Estimated by a model fitted to DFT

Calculations on interstitial Cl next to interstitial K in α-SnO [P4/nmm] with surrogate HSE (remark: shallow levels aren't counted) yield a transition level above valence band (+2/0) of 0.2 eV.